# Predictions of a model fitted to DFT for real and hypothetical materials

We ran ML-DFT (r2SCAN) on AsH<sub>14</sub>C<sub>13</sub>NO<sub>5</sub> in P3<sub>2</sub>21, No. 154 and found that its ε<sub>∞</sub> (r2SCAN) is 2.72. When Mn<sub>2</sub>GeTe<sub>2</sub>WO<sub>12</sub> in R-3m, No. 166 is calculated with ML-hybrid DFT (HSE06), the optical dielectric constant is 4.20. When Ga<sub>4</sub>In<sub>9</sub>La<sub>3</sub>O<sub>24</sub> in P2<sub>1</sub>/c, No. 14 is calculated with ML-DFT (r2SCAN), the ε<sub>∞</sub> (r2SCAN) is 4.31. When C<sub>8</sub>H<sub>11</sub>N<sub>3</sub>O<sub>6</sub>S in P-1, No. 2 is calculated with ML-DFT (r2SCAN), the optical dielectric constant is 2.80.